Machine-learning estimates for known or invented materials (not first-principles results)

Formula  Space group  Functional  Remark  Result
amorphous Si61La34Sr5 oxide  -  ML-DFT-r2SCAN  a learned potential made the glass  energy of formation (E_form) -3.2 eV atom⁻¹
ordered Mg0.75Hg0.25S (110) surface  P-43m, #215  ML-DFT-r2SCAN  -  surface energy σ 0.6 J m⁻²